Machine-learning estimates, not calculations

{"compound": "4H-SiC", "system": "(Te_C–N_i) defect complex", "method": "surrogate hybrid DFT (HSE06)", "association energy (positive = bound) for Fermi level at the conduction band minimum [eV]": 0.42}
{"compound": "o-HfO2", "space_group": "Pca21, orthorhombic", "system": "(Mo_Hf–C_i) defect complex", "method": "surrogate hybrid DFT (HSE06)", "association energy (positive = bound) for Mo_Hf′ + C_i′′ ⇌ (Mo_Hf-C_i)′′′ [eV]": 0.72}
{"compound": "alpha-Al2O3", "system": "(Nb_Al–Y_Al) defect complex", "method": "estimated hybrid DFT (HSE06)", "remark": "shallow levels aren't counted", "double donor level (2+/+) above Ev [eV]": 3.78}